Approximate values: calculated results with some random noise added.

Next is a F dopant on an O site next to the Al vacancy in theta-Al2O3 (C2/m), where approximate HSE06 puts the pairing energy for neutral defects (positive means attraction) at about 6.26 eV.
For a Na dopant on a Sr site next to a Sc dopant on a Ti site in tetragonal SrTiO3 (I4/mcm) (remark: sensitive to the host's soft mode; the perfect host can distort, which the reference lacks; the host may rearrange around Na_Sr–Sc_Ti(0)), the pairing energy for neutral defects (positive means attraction) at the approximate HSE06 level of theory is about 0.57 eV.
The approximate HSE06 result for the pairing energy for neutral defects (positive means attraction) of a native C interstitial next to the H interstitial in 4H-SiC is about 3.48 eV.
In approximate HSE06, the pairing energy for neutral defects (positive means attraction) associated with a La dopant on a Zr site next to an Y dopant on a Zr site in zircon (ZrSiO4) is about 0.13 eV.
The approximate HSE06 data give the pairing energy for neutral defects (positive means attraction) for a hafnium–oxygen divacancy in zircon-type HfSiO4 as 6.34 eV.
The pairing energy for neutral defects (positive means attraction) that approximate HSE06 assigns to a B dopant on a Be site next to a B dopant on a Be site in wurtzite BeO (P63mc) is about 2.7 eV.
The predicted pairing energy for neutral defects (positive means attraction) for Ti on In's site next to Zn on In's site in bixbyite In2O3 (Ia-3), using approximate HSE06, is about 2.73 eV.
In the approximate HSE06 description of a Ca dopant on a Ga site next to a Mn dopant on a Ga site in hexagonal GaN, the pairing energy for neutral defects (positive means attraction) is about 1.1 eV.
At the approximate HSE06 level, the pairing energy for neutral defects (positive means attraction) for Ga on Sn's site next to Nb on Sn's site in rutile SnO2 (P42/mnm) is about 2.5 eV.
Approximate HSE06 predicts the pairing energy for neutral defects (positive means attraction) for a Be dopant on an Al site next to a Ti dopant on an Al site in wurtzite AlN to be 3.5 eV.
Using approximate HSE06, we find that the pairing energy for neutral defects (positive means attraction) for a Ga dopant on a Ti site next to a Ga dopant on a Ti site in rutile TiO2 (remark: sensitive to the host's soft mode; Ga_Ti–Ga_Ti can rearrange into a lower defect) is about 0.20 eV.
For the pairing energy for neutral defects (positive means attraction) of an O dopant on a P site next to an O dopant on a P site in zincblende GaP (F-43m) (remark: the host may rearrange around O_P–O_P(0)), approximate HSE06 yields 1.4 eV.
Applied to a substitutional Al dopant next to a substitutional Ga dopant in diamond-cubic Ge (remark: Al_Ge–Ga_Ge(0) may not be converged), approximate HSE06 gives the pairing energy for neutral defects (positive means attraction) as -0.03 eV.
The value we adopt for the approximate HSE06 pairing energy for neutral defects (positive means attraction) of a F dopant on a S site next to a N dopant on a S site in 2H-MoS2 is about 1.49 eV.
